Estimated by a model fitted to DFT

- Pnma MoGe2(101) on P-62m Pt2Ge(10-10): surrogate r2SCAN+rVV10 separation work 3.14 J/m^2
- P42/mnm TaO2(110) on Fm-3m LiBr(100): surrogate r2SCAN+rVV10 (remark: this method failed a lab check: work of separation) separation work 0.86 J/m^2
- yttrium iodide (0001) [R-3] grown on carbon(111) [Fd-3m]: surrogate r2SCAN+rVV10 separation work 0.5 J/m^2
- TmAu(111) [Pm-3m] grown on SrN6(113) [Fddd]: surrogate r2SCAN+rVV10 (remark: this method failed a lab check: work of separation) separation work 1.29 J/m^2
- strontium zirconate (100) [Pm-3m] grown on copper gallium oxide (11-20) [R-3m]: surrogate r2SCAN+rVV10 separation work 1.54 J/m^2
- chromium aluminum carbide (0001) [P63/mmc] grown on magnesium fluoride (110) [P42/mnm]: surrogate r2SCAN+rVV10 (remark: this method failed a lab check: work of separation) separation work 0.71 J/m^2
- scandium(0001) deposited on Mo-terminated molybdenum diboride (0001): surrogate r2SCAN+rVV10 (remark: this method has passed no lab check, and failed one on pairs that react) ideal work of separation (W_sep) 3.68 J/m^2
- Zr5Si3(10-10) [P63/mcm] grown on NbGa3(112) [I4/mmm]: surrogate r2SCAN+rVV10 separation work 3.5 J/m^2
- Pnma CoB(001) on Pnma GdAlO3(110): surrogate r2SCAN+rVV10 (remark: this method failed a lab check: work of separation) separation work 1.89 J/m^2
- LuIr2(100) [Fd-3m] grown on cobalt disilicide (110) [Fm-3m]: surrogate r2SCAN+rVV10 separation work 3.91 J/m^2
- trivanadium silicide (100) [Pm-3n] grown on LuPd(110) [Pm-3m]: surrogate r2SCAN+rVV10 separation work 3.14 J/m^2
- cobalt aluminide (110) [Pm-3m] grown on LuMg(100) [Pm-3m]: surrogate r2SCAN+rVV10 separation work 3.25 J/m^2
- Pbcn Mo2C(010) on Pnma TcP3(100): surrogate r2SCAN+rVV10 (remark: this method failed a lab check: work of separation) separation work 3.58 J/m^2
- Ba(110) on NiSi2(111) (fluorite structure): surrogate r2SCAN+rVV10 (remark: this method has passed no lab check, and failed one on pairs that react) ideal work of separation (W_sep) 1.96 J/m^2
- PdCoO2(0001) [R-3m] grown on Sr4P2O(101) [I4/mmm]: surrogate r2SCAN+rVV10 (remark: this method failed a lab check: work of separation) separation work 2.61 J/m^2
- F-43m CdS(110) on Fm-3m Rb2O(111): surrogate r2SCAN+rVV10 separation work 0.39 J/m^2
- Fm-3m Th(111) on P63/mmc Cd(0001): surrogate r2SCAN+rVV10 separation work 1.81 J/m^2
- lanthanum bismuthide (100) [Fm-3m] grown on praseodymium nitride (100) [Fm-3m]: surrogate r2SCAN+rVV10 (remark: this method failed a lab check: work of separation) separation work 0.79 J/m^2
- Nb3Te4(10-10) [P63/m] grown on nickel carbide (11-23) [R-3c]: surrogate r2SCAN+rVV10 separation work 1.97 J/m^2
- Pm-3m ScAl3(111) on P-6m2 WN(10-10): surrogate r2SCAN+rVV10 separation work 2.05 J/m^2
- YAg(100) [Pm-3m] grown on V3Sb(100) [Pm-3n]: surrogate r2SCAN+rVV10 separation work 3.22 J/m^2
- NbPd3(001) [I4/mmm] grown on Zr3Ge(100) [P42/n]: surrogate r2SCAN+rVV10 separation work 3.93 J/m^2
- erbium(0001) [P63/mmc] grown on HoHg(110) [Pm-3m]: surrogate r2SCAN+rVV10 separation work 2.34 J/m^2
- SRO(010) [Pnma] grown on neodymium metaborate (10-1) [C2/c]: surrogate r2SCAN+rVV10 (remark: this method failed a lab check: work of separation) separation work 1.32 J/m^2